At the ML-r2SCAN level, amorphous silicon aluminum yttrium oxynitride (Al/(Si+Al+Y) = 0.32, Y/(Si+Al+Y) = 0.13, N/(N+O) = 0.39) (remark: a learned potential made the glass) shows an energy of formation per atom of -2.31 eV atom⁻¹.